Estimates, from a fitted model

For each compound: ML-estimated band gap energy [eV]; ML-estimated mean atomic volume [Å³]; ML-estimated Debye characteristic temperature [K]; ML-estimated incompressibility [gigapascals]
FeZr4Ca3Te2N7, 1.20 16.39 391 108
ZnHoRbSe3, 2.51 28.2 191 29.2
ZnNa2Si2S6, 3.72 22.2 280 28.5
MnK2As4O12, 3.30 14.50 361 56
Zn0.94Mg0.06P2O6, 7.24 11.75 502 76
PdRb2Br4, 1.78 37.0 131 12.1
P4/nmm Fe1.02Te0.9Se0.1, 0.48 21.7 190 32.3
Ba3LaIn0.95Ga0.05S6, 2.96 27.1 237 49.3
AlGdS3, 3.01 20.4 325 78
CuPrSeO, 2.68 17.73 272 84
CuTm2O4, 1.72 12.00 373 147
Hf0.08Zr0.92Se2, 1.09 25.1 217 36.0
SrPbO2.91Te0.09, 1.80 15.08 335 118
NbBe2N3, 2.54 9.12 742 205
Cu3NbTe3.57Se0.43, 1.37 25.5 218 36.1
Ti0.84Ta0.16S2, 0.51 19.18 320 49.1
Ga0.02Fe0.98Br2, 4.07 25.9 164 20.6
Na2ZnSn0.65Si0.35Se4, 2.13 24.8 196 28.0
YRbSiS4, 3.65 25.5 243 26.9
AlO8TlW2, 4.27 16.02 288 54
I-4 Al1.8Ga0.2HgSe4, 2.40 25.2 217 42.7
P3121 VCu2SiS4, 1.66 18.18 331 74
Cs0.75Tl0.25HoCdTe3, 1.58 35.7 138 20.7
AgS2Sc, 2.07 19.86 264 69
Rb2SF6, 4.67 17.34 189 16.2
Lu0.92Y0.08O0.7H1.6, 3.04 10.52 365 90
B0.6Al0.4N, 5.97 8.16 1202 261
Ga6SbP5, 1.81 21.5 395 81
BaRb2SI2, 4.26 42.1 137 16.6
Ba2NI, 1.91 31.9 163 36.0
Rb2.4Cs0.6Nb2Br9, 1.18 32.9 130 12.7
NiP2C2S2, 1.40 17.73 268 25.0